Estimates, from a fitted model

ML-estimated melting point [K]
SrCl3: 723
Li2PdF4: 946
Cs3Al2Hg3As3S12: 884
Cu2Ni: 1289
LiEuCl3: 892
AuI3 (auric iodide) (P2_1/c): 499
Yb3As5P2: 1305
Ca0.75Ba0.25Br2: 960
CrAl2: 1515
HoTe2 (P4/nmm): 1667
I2O7: 465
SeSi (Pnma): 1096
MnAs2: 1105
P2S3 (diphosphorus trisulfide) (Fd-3m): 538
Ca2BiPO6: 1502
CsOCP (Pnma): 691
BeCrPt (Pnma): 1839
La2Ga: 1221
F2: 78.0
F3P: 184
Nb2B2Ni: 2388
Fe4Au11: 1163
Y2Zr2S7: 1764
AsH2N: 399